At the ML-r²SCAN+rVV10 with HSE06 band edges level, Ag(111)/corundum-type Ga$_2$O$_3$(11$\bar{2}$0) shows a Schottky barrier to the conduction band of 0.59 eV.

At the ML-r²SCAN+rVV10 with HSE06 band edges level, La(111) on ZnO(10−10) (wurtzite structure) shows a Schottky barrier to the conduction band of -0.34 eV.

According to ML-r²SCAN+rVV10 with HSE06 band edges, Sc(0001)/B$_2$O$_3$(01$\bar{1}$1) has a Schottky barrier to the conduction band of 2.85 eV.

According to ML-r²SCAN+rVV10 with HSE06 band edges, Pd(001)/LiF(110) has a Schottky barrier to the conduction band of 6.37 eV.